Estimated by a model fitted to DFT

We ran estimated HSE06 on a substitutional Ag impurity at the C site complexed with a substitutional Be impurity at the Si site in 4H-carborundum [P6₃mc, #186] and found that its binding energy (positive if they attract) (Ag_C(0) + Be_Si(-1) → Ag_C–Be_Si(-1)) is 2.85 eV. We ran estimated HSE06 on Fe on Hf's site next to interstitial F in monoclinic HfO2 [P21/c] and found that its binding energy (positive if they attract) (Fe_Hf(-2) + F_i(-1) → Fe_Hf–F_i(-3)) is -0.16 eV. When a substitutional Ca impurity at the Al site complexed with a substitutional S impurity at the O site in alpha-aluminium oxide is calculated with ML-HSE06 (remark: shallow levels aren't counted), the transition level above valence band (0/-1) is 2.56 eV.